# Estimates from a network trained on simulations for possibly hypothetical materials

## (100)-oriented Sr3InO surface (Pm-3m, cubic)
ML-RPBE results
H adsorption energy (RPBE): -0.6 eV

## Y6MoO12 (R-3, rhombohedral), Li_i defect
ML-HSE06 results
remark: further charges may be stable
transition level ε(+1/0) measured from the VBM: 2.9 eV